Learned estimates of DFT results for known or invented materials (not simulated directly)

We ran an ML model of a dielectric-dependent hybrid + spin-orbit coupling on the SrHfO3/Ba0.5Pb0.5Zr0.75Ti0.25O3 heterojunction, coherently strained to (001)-oriented SrTiO3 (remark: this method failed a lab check) and found that its valence band step from Ba0.5Pb0.5Zr0.75Ti0.25O3 to SrHfO3 is -1.12 eV.
We ran an ML model of a dielectric-dependent hybrid + spin-orbit coupling on the β-AlInxGa1−xO3 (x = 0.25)/β-AlGaO3 heterojunction, coherently strained to (010)-oriented β-Al1.25In0.25Ga0.5O3 (remark: this method failed a lab check) and found that its valence band step from β-AlGaO3 to β-AlIn0.25Ga0.75O3 is -0.07 eV.